Learned estimates of DFT results for possibly hypothetical materials.

## cubic CuNi4Sc (F-43m)
ML-r²SCAN results
incompressibility: 175 GPa

## monoclinic ReLa5Ca4N9 (C2/m)
ML-r²SCAN results
incompressibility: 106 GPa

## trigonal Rh8Ir16Cr9Ti3 (P312)
ML-r²SCAN results
incompressibility: 276 GPa

## hexagonal Ir6TaScB8 (P-6)
ML-r²SCAN results
incompressibility: 290 GPa

## tetragonal Au2CuSeTe4 (P-42c)
ML-r²SCAN results
incompressibility: 51 GPa

## ScNiCu2 (P4/mmm)
ML-r²SCAN results
incompressibility: 134 GPa

## orthorhombic BeSc4B6 (Cmmm)
ML-r²SCAN results
incompressibility: 157 GPa

## BaCaGaTaO6 (F-43m)
ML-r²SCAN results
incompressibility: 181 GPa

## rhombohedral Cr4CaS8 (R-3m)
ML-r²SCAN+D4 results
incompressibility: 48 GPa

## KMn2HTe2 (Pmmn)
ML-r²SCAN results
incompressibility: 19 GPa

## Gd7LuPa8O32 (C2)
ML-r²SCAN results
incompressibility: 186 GPa

## Ca2CuZnSn2 (P3m1)
ML-r²SCAN results
incompressibility: 51 GPa

## orthorhombic ordered Ge0.8Si0.2 (Cmm2)
ML-r²SCAN results
incompressibility: 74 GPa

## monoclinic Be4Sr3Ge2 (C2/m)
ML-r²SCAN results
incompressibility: 47 GPa

## rhombohedral NbY2ZnO6 (R-3)
ML-r²SCAN results
incompressibility: 154 GPa

## Ni3CoSe6 (R3)
ML-r²SCAN results
incompressibility: 97 GPa